Estimates, from a fitted model

ML-estimated Debye temperature [K]
Rb5SnH12C6N15, 267
ZrAu3B2, 251
BeBiY, 301
IrLu0.01O6Sr2Y0.99, 416
Ni9SiYb2, 353
cubic NiOSb (P213), 339
AgS0.15ScSe1.85, 224
GeMnSi, 491
NNi6W6, 413
OsPPrTe, 255
Ti5Si1.86Al1.14, 542
Cu2Er2Ga, 234
ZrP1.7S0.3, 475
Sr3NiMoS6, 280
ICl2.88Br0.12, 131
CrSe3Sn, 211